Estimates, from a fitted model

Columns: ML-estimated atomic volume [Å³]; ML-estimated thermal conductivity λ [W/(m K)]; ML-estimated enthalpy of formation ΔH_f [eV/atom]
FeRh$_2$Cd$_4$S$_6$F$_4$ is 17.89 1.67 -1.15
V$_{0.39}$Mo$_{0.61}$N$_{1.03}$ is 9.51 28.0 -0.78
Mn$_2$CeB$_6$ is 9.35 21.6 -0.57
Al$_6$K$_3$BrO$_{10}$ (space group R3m) is 15.99 2.71 -3.08
Sn$_{12}$BaK$_2$O$_{12}$ is 20.7 1.40 -1.52
CuBaOF is 18.09 1.96 -2.48
Eu3HfBi5 is 30.3 4.89 -0.84
RbSb$_3$P$_2$S$_{10}$ is 25.6 0.88 -0.47
Ag$_2$CsSe$_2$ is 27.6 1.19 -0.59
Ce$_2$KCl$_5$ is 28.3 0.91 -2.52
Rb$_2$ZnSi$_2$Se$_6$ is 28.8 0.74 -0.99
CuFeNaAs$_2$O$_8$ is 12.38 3.00 -1.54
Rh$_6$Cu is 13.54 110 0.01
La$_2$P$_3$H$_3$S$_9$ is 20.8 1.47 -0.94
CsN$_{10}$B$_4$I$_{18}$ (space group P$\bar{1}$) is 31.8 1.20 -0.08
MgIn2Te4 (space group I-4) is 34.4 1.35 -0.58
Ce$_5$N$_3$O$_5$Sb is 15.55 3.38 -2.76
CdH$_3$C$_4$N$_3$O$_2$ is 11.56 1.99 -0.23
FeZnKF$_6$ is 13.89 2.49 -2.73
HoAsO is 17.12 6.4 -2.53
FKO$_6$Sb$_2$Sr is 14.83 1.74 -2.25
Pr$_2$S$_2$Se is 25.5 2.00 -2.42
BaCsErF8K2 is 19.52 0.96 -3.71
ZnN2O6 is 12.00 1.96 -0.63